GeO₁₆Th₂V₄ (Pa3̄) was studied in ML-r2SCAN+U, where its electronic permittivity equals 3.68.

crystalline Be on amorphous ZrO2 was studied in ML-r2SCAN (remark: a learned potential made the glass), where its unrelaxed work of separation equals 2.25 J/m².

Within ML-HSE06, copper gold chloride (CuAuCl₅) (P1̄) is found to have an electronic permittivity of 4.14.

B₂InO₆Sr (C2/c) was studied in ML-r2SCAN, where its predicted band gap equals 0.00 eV.

a Cu₃Au(111) contact to single-layer arsenene was studied in ML-r2SCAN+rVV10, where its unrelaxed work of separation equals 1.07 J/m².

amorphous Al1O0.91N0.39 on GaN was studied in ML-r2SCAN with hybrid band edges (remark: a learned potential made the glass; this method failed a lab check), where its electron barrier equals 1.99 eV.

La₇Na₁₁P₂S₂₀ (P2₁/m) was studied in ML-r2SCAN, where its hole mass equals 3.9 m_e.

The (10-1) surface of Sr2TiO4 (P21/c) was studied in ML-RPBE, where its adsorption energy of N by RPBE equals 2.05 eV.

The (111) surface of Mg8PtAu2 (R-3m) was studied in ML-r2SCAN, where its surface energy equals 0.93 J/m².

Within ML-r2SCAN+D3, melt-quenched amorphous Sb₂₅S₆₆Se₉ (remark: a learned potential made the glass) is found to have a predicted gap without tail states of 1.34 eV.

As₂GeTe₃Y₆ (C2/m) was studied in ML-r2SCAN+rVV10, where its bulk modulus equals 73 GPa.

Within ML-r2SCAN, barium chromate (P2₁/c) is found to have an electronic permittivity by r2SCAN of 3.43.

Within ML-r2SCAN+rVV10 with HSE06 band edges, nickel incorporated on the hafnium sublattice (Ni_Hf) in hafnium zirconium sulfide (Hf₃ZrS₈) (R3̄m) (remark: further charges may be stable) is found to have a transition level above valence band (0/-1) of 0.73 eV.

Within ML-r2SCAN+rVV10, SrBiTaO4F2 (Pc) is found to have a mean electron effective mass of 1.04 electron masses.

Within ML-r2SCAN, CHf₃N₂ (I4/mmm) is found to have a bulk modulus of 273 GPa.

Within ML-r2SCAN, BaO₆SiTe (P312) is found to have a static dielectric constant of 9.4.